Hf3IrN2 (space group P63/mmc), (10-11) surface by ML-r2SCAN meta-GGA -> surface energy 2.0 J m-2
SnZr15O32 (space group P1), (1-31) surface by ML-r2SCAN meta-GGA -> surface energy 1.3 J m-2